Surrogate-model predictions

AgAlS2(101) with a Ti3AlN(110) overlayer by estimated r²SCAN+rVV10 (remark: this method failed a lab check: work of separation) => work of separation 2.91 J/m²
ZnSnP2(100) with a tetragonal BaTiO3(100) overlayer by estimated r²SCAN+rVV10 => work of separation 0.63 J/m²